Properties predicted by machine learning for real and hypothetical materials:

C24H30O18As6Tb2 (Pmmn) by ML-r2SCAN+rVV10 shifted to the HSE06 gap → ideal PCE at 0.5 μm absorber thickness (direct transitions only) 0.1 %
I6Na5Tl (C2/m) by ML-r2SCAN+rVV10 shifted to the HSE06 gap → ideal PCE at 0.5 μm absorber thickness (direct transitions only) 0.0 %
CdGa2Se4 (P-42m) by ML-r2SCAN+rVV10 shifted to the HSE06 gap → ideal PCE at 0.5 μm absorber thickness (direct transitions only) 19.7 %
Al2SeSn (I-42d) by ML-r2SCAN shifted to the HSE06 gap → ideal PCE at 0.5 μm absorber thickness (direct transitions only) 20.3 %
CrNi16O32Si7 (Cm) by ML-r2SCAN+U shifted to the HSE06 gap → ideal PCE at 0.5 μm absorber thickness (direct transitions only) 10.7 %
O24SnV6W3 (Cm) by ML-r2SCAN+U shifted to the HSE06 gap → ideal PCE at 0.5 μm absorber thickness (direct transitions only) 24.2 %
K2Ti2O5 (Pnna) by ML-r2SCAN shifted to the HSE06 gap → ideal PCE at 0.5 μm absorber thickness (direct transitions only) 0.0 %
AsK2Mg2Sb (P4mm) by ML-r2SCAN+rVV10 shifted to the HSE06 gap → ideal PCE at 0.5 μm absorber thickness (direct transitions only) 23.5 %